Neural-network predictions for possibly hypothetical materials (not simulated directly).

Compound & Space group & System & Method & Result \\
\hline
SrCu2V2O8 & I-42d & at 300 K & ML-DFT-r2SCAN & isotopically pure κph 1.80 W/(m·K) \\
SnIn2Te4 & Cccm & at 300 K & ML-r2SCAN+rVV10 & isotopically pure κph 0.61 W/(m·K) \\
RhSnS & P21/c & at 300 K & ML-DFT-r2SCAN & isotopically pure κph 14.8 W/(m·K) \\
MgZr2Fe2HgO12 & Imm2 & at 300 K & ML-r2SCAN+U & isotopically pure κph 2.32 W/(m·K) \\
ScAlBiBr9 & R-3c & at 300 K & ML-r2SCAN+rVV10 & isotopically pure κph 0.57 W/(m·K) \\
DyBO3 & P63cm & temperature: 300 & ML-DFT-r2SCAN & directionally averaged lattice thermal conductivity κl at 300 K for a monoisotopic composition (Peierls–Boltzmann equation, r2SCAN) 7.5 W/(m·K) \\
YMnO4 & P21/c & at 300 K & ML-r2SCAN+U & isotopically pure κph 2.46 W/(m·K) \\
CaZrO3 & Pnma & at 300 K & ML-DFT-r2SCAN & isotopically pure κph 4.5 W/(m·K) \\
InGaAlSb3 & Imm2 & - & ML-r2SCAN+rVV10 & directionally averaged lattice thermal conductivity κl at 300 K for a monoisotopic composition (Peierls–Boltzmann equation, r2SCAN) 14.9 W/(m·K) \\
Zn3Rh2SnO8 & C2/m & at 300 K & ML-r2SCAN+U & isotopically pure κph 27.6 W/(m·K) \\
BiAuO2 & P21/m & - & ML-DFT-r2SCAN & directionally averaged lattice thermal conductivity κl at 300 K for a monoisotopic composition (Peierls–Boltzmann equation, r2SCAN) 4.9 W/(m·K) \\
Cu2InAlTe4 & I-4 & temperature: 300 & ML-DFT-r2SCAN & directionally averaged lattice thermal conductivity κl at 300 K for a monoisotopic composition (Peierls–Boltzmann equation, r2SCAN) 8.2 W/(m·K) \\
NaSr2ScO4 & R-3m & temperature: 300 & ML-DFT-r2SCAN & directionally averaged lattice thermal conductivity κl at 300 K for a monoisotopic composition (Peierls–Boltzmann equation, r2SCAN) 5.3 W/(m·K) \\
GeTa2O7 & Fdd2 & at 300 K & ML-r2SCAN+U & isotopically pure κph 4.5 W/(m·K) \\
In8Sb4Mo3WO32 & P1 & at 300 K & ML-r2SCAN+U & isotopically pure κph 6.2 W/(m·K) \\
Sr4As3P3Se10S3 & P-1 & - & ML-r2SCAN+rVV10 & directionally averaged lattice thermal conductivity κl at 300 K for a monoisotopic composition (Peierls–Boltzmann equation, r2SCAN) 0.53 W/(m·K) \\
Pr(SO4)(OH) & P21/c & at 300 K & ML-DFT-r2SCAN & isotopically pure κph 2.19 W/(m·K) \\
MnZr(SO4)3 & R3c & at 300 K & ML-r2SCAN+U & isotopically pure κph 0.83 W/(m·K) \\
CoNbSbO6 & P42nm & at 300 K & ML-r2SCAN+U & isotopically pure κph 10.6 W/(m·K) \\
CsMgP3O9 & P4/nmm & at 300 K & ML-DFT-r2SCAN & isotopically pure κph 1.89 W/(m·K) \\
LuAl7O12 & R-3 & at 300 K & ML-DFT-r2SCAN & isotopically pure κph 9.8 W/(m·K) \\
C8H14N4O6P2 & P-1 & at 300 K & ML-r2SCAN+rVV10 & isotopically pure κph 1.92 W/(m·K) \\
Ni3H14C14O3 & P-3m1 & temperature: 300 & ML-r2SCAN+rVV10 & directionally averaged lattice thermal conductivity κl at 300 K for a monoisotopic composition (Peierls–Boltzmann equation, r2SCAN) 5.1 W/(m·K) \\
Sb6Te3Se2O4 & C2221 & - & ML-DFT-r2SCAN & directionally averaged lattice thermal conductivity κl at 300 K for a monoisotopic composition (Peierls–Boltzmann equation, r2SCAN) 0.79 W/(m·K) \\